Calculated results with some random noise added

* w-AlN, single Li atom replacing Al with Li substituting for Al as its nearest neighbour: approximate HSE06 (remark: Li_Al–Li_Al can rearrange into a lower defect) thermodynamic -2/-3 level above the valence band 1.77 eV
* 4H-SiC, P replacing a C atom next to Ti substituting for Si: approximate HSE06 (remark: at or just beyond a band edge in HSE06) energy of the 0/-1 transition above the valence band top 2.95 eV